formula  symmetry  method  result
orthorhombic LaY7Mg2O4  Fdd2, #43  ML-r2SCAN  Young's modulus E 91 GPa
tetragonal NbCuGe2  P4/nmm, #129  ML-r2SCAN  bulk modulus 154 GPa